Machine-learning estimates, not calculations

estimated r2SCAN+rVV10 predicts that NbAs (001) grown on ZrSi (010) has an interfacial work of separation of 4.1 J/m2.
estimated r2SCAN+rVV10 predicts that HfTe$_2$ (0001) grown on PdSi (101) has an interfacial work of separation of 0.8 J/m2.
estimated r2SCAN+rVV10 gives ThGe (100) grown on Y$_2$BiO$_2$ (001) an interfacial work of separation of 1.8 J/m2.
estimated r2SCAN+rVV10 predicts that Ama2 Sr2SnS4(010) on Cmc21 BaMgF4(010) has an interfacial work of separation of 0.6 J/m2.
estimated r2SCAN+rVV10 predicts that BaPd (010) grown on CuSe$_2$ (101) has an interfacial work of separation of 2.5 J/m2.
estimated r2SCAN+rVV10 predicts that Fm-3m Ir(110) on Cmce Ba5Sb4(201) (remark: this method failed a lab check: work of separation) has an interfacial work of separation of 2.7 J/m2.
estimated r2SCAN+rVV10 predicts that NiAs (10-11) grown on hexagonal MoTe$_2$ (0001) (remark: this method failed a lab check: work of separation) has an interfacial work of separation of 0.8 J/m2.
estimated r2SCAN+rVV10 gives SrS$_2$ (112) grown on SnF$_3$ (100) an interfacial work of separation of 0.7 J/m2.